Surrogate-model predictions for known or invented materials (not simulated directly)

Compound & Space group & Case & Functional & Remark & Result \\
\hline
film of orthorhombic PtSi (100) on tetragonal TaRu (101) & - & - & ML-r2SCAN+rVV10 & - & work function of the film minus that of the substrate 0.38 eV \\
MgSiP2 & I-42d & Au on P's site, in the growth that favours it most & ML-r2SCAN with HSE06 band edges & further charges may be stable & defect formation energy at the valence band maximum (q = -1) 3.74 eV \\
Mg$_3$Ag$_2$Zn & No. 123 & - & ML-r2SCAN & - & imaginary part of the interband dielectric function at 0.5 eV 46 \\
LaYSnSe & No. 160 & - & ML-r2SCAN+rVV10 & - & imaginary part of the interband dielectric function at 0.75 eV 19.2 \\
Zr$_2$Ni$_2$InBi & No. 122 & - & ML-r2SCAN & - & (e$_{31}$,f²/ε)_max 0.11 GPa \\
Cs$_4$WS$_5$ & No. 198 & - & ML-r2SCAN & - & frequency ω of the strongest infrared-active mode 440 cm⁻¹ \\
Cd$_3$InGe$_{28}$Se$_{10}$ & No. 83 & - & ML-r2SCAN+rVV10 & - & smallest eigenvalue of the unscreened plasma frequency tensor 0.76 eV \\
CuPd (110) deposited on Ca-terminated orthorhombic perovskite-structured CaSnO$_3$ (010) & - & - & ML-r2SCAN+rVV10 & this method failed a lab check & equilibrium contact angle 116 degrees \\
hexagonal Ru (0001)/tetragonal Nd$_2$O$_2$Te (103) contact & - & - & ML-r2SCAN+rVV10 with HSE06 band edges & this method failed a lab check; 4f levels left out & E$_F$ − E$_v$ at the interface 1.23 eV \\
Ba8Sc2Al3 & P2/m & - & ML-r2SCAN & - & N(E$_F$) 0.68 per eV per atom \\
RuSb2O6 & Ama2 & - & ML-r2SCAN+U shifted to the HSE06 gap & - & Δn at 589 nm 0.60 \\
La$_{15}$Zr$_2$Sn$_4$Au$_3$ & No. 166 & - & ML-r2SCAN & - & imaginary part of the interband dielectric function at 0.75 eV 53 \\
Rb2Te5 & P212121 & - & ML-r2SCAN+SOC & - & spin splitting ΔE$_{VB}$ 15.46 meV \\
Mn$_4$Rh$_2$CoSn & No. 40 & - & ML-r2SCAN & - & theoretical density 8.62 g/cm3 \\
BaSc2FeAg4Ir15Ru3 & P4/mmm & - & ML-r2SCAN & - & imaginary part of the interband dielectric function at 0.75 eV 77 \\
MnInCr$_4$S$_8$ & No. 216 & - & ML-r2SCAN & - & magnetic polarization J 0.424 T \\
BaNiAu$_2$ & No. 63 & - & ML-r2SCAN & - & plasmonic quality factor −ε$_1$/ε$_2$ at 633 nm 0.12 \\
CsAl$_2$Au$_2$I$_9$ & No. 2 & - & ML-r2SCAN & - & E$_{form}$ (SOC) -0.71 eV/atom \\
InCo8Si8Pt7 & Cmcm & - & ML-r2SCAN & - & max. atomic moment 1.10 Bohr magnetons \\
AcAl$_3$(BO$_3$)$_4$ & No. 155 & at a temperature of 300 K & ML-r2SCAN & - & lattice thermal conductivity along the c axis 8.8 W/m·K \\
Pm$_2$Mn$_2$GaGe$_2$Si & No. 1 & - & ML-r2SCAN & - & N(E$_F$) 0.414 per eV per atom \\
Gd$_6$FeSb$_2$ & No. 189 & - & ML-r2SCAN+rVV10 & - & tensile modulus 81 GPa \\
HoPt$_4$B & No. 191 & - & ML-r2SCAN & - & imaginary dielectric function ε$_2$(633 nm) 23.6 \\
NiRh$_3$Ir$_{12}$ & No. 123 & - & ML-r2SCAN & - & E$_{form}$ (SOC) 0.00 eV/atom \\